Task: estimate the ML-HSE06 + SOC result for the interface of In0.3125Ga0.6875As0.75Sb0.25 with Al0.75Ga0.25As0.25Sb0.75 grown on In0.75Al0.25As(001) (remark: this method failed a lab check).
Answer: valence-band offset (first layer minus the second layer) 0.08 eV

Q: What does ML-HSE06 + SOC give for the interface of InGaAs (In fraction 0.5625) with AlGaAs (Al fraction 0.4375) grown on GaSb(001) (remark: this method failed a lab check)?
A: The valence-band offset (first layer minus the second layer) is 0.03 eV.